Q: What does ML-r²SCAN+rVV10 give for a film of Fe (110) on B-terminated ZrB2 (0001) (remark: this method failed a lab check)?
A: The interfacial work of separation is 5.67 J m⁻².

Q: What does ML-r2SCAN give for a CaAl2/Si (110) Schottky contact, with interfacial B?
A: The interfacial energy is 0.65 J m⁻².

Task: estimate the ML-r²SCAN+U on a learned potential's paths result for Na migration by the vacancy mechanism in Na14Mn2O9 (space group P-3) (charge: 1, path: the easiest).
Answer: diffusion energy barrier 0.58 eV

Q: What does ML-r²SCAN+U give for FeTlF6 (space group No. 148) (remark: without LO-TO splitting)?
A: The highest-frequency Γ mode without LO–TO splitting is 573 cm^-1.

Task: estimate the ML-r2SCAN result for Sn3FeTe3 (space group C2/m).
Answer: bulk modulus B0 31.9 GPa

Q: What does ML-r2SCAN give for SbV3O10 (space group No. 165)?
A: The optical dielectric constant calculated with r2SCAN is 5.46.

Task: estimate the ML-r²SCAN+rVV10 result for MgGeAs2 (101) on InSe (0001) [P-6m2] (remark: this method failed a lab check).
Answer: interfacial work of separation 0.28 J m⁻²

Task: estimate the ML-r2SCAN result for Na8Al4Sb3NbO20 (space group No. 11).
Answer: electronic part of the relative permittivity (εel) 3.27

Q: What does ML-r2SCAN give for an isolated Mn solute atom in face-centered cubic gold?
A: The ΔH_sol (elemental solute reference) is -0.88 eV.

Q: What does an ML model of the study of adsorption in HSE06+D4 (starting from r²SCAN+rVV10's structures) give for a (100) slab of pyrite-type gold diantimonide?
A: The energy of adsorption of hydrogen from D4-corrected HSE06 is 0.11 eV.

Task: estimate the ML-HSE06 result for Ca3In2P4 (space group No. 15).
Answer: electronic part of the relative permittivity (εel) 8.3

Q: What does ML-r²SCAN+rVV10 with HSE06 band edges give for K2PtS2 (011) with a Pt (111) overlayer (remark: this method failed a lab check)?
A: The ΦBn is 1.09 eV.

Q: What does ML-PBEsol give for ZrMn (space group No. 221)?
A: The estimated band gap is 0.00 eV.

Task: estimate the ML model of the study of a defect (r²SCAN+rVV10, against HSE06's band edges) result for an interstitial C atom (C_i) in AgZnInSe3 (space group No. 8) (remark: further charges may be stable).
Answer: ΔEf of the defect at midgap under optimal growth conditions for its formation 4.49 eV

Task: estimate the ML-r2SCAN result for ZrNi6Zn6 (space group No. 71).
Answer: enthalpy of formation -0.27 eV per atom

Task: estimate the ML-r²SCAN+rVV10 result for the (30-1) surface of BiIn2GaS6 (space group P21/m).
Answer: surface energy γ 0.50 J m⁻²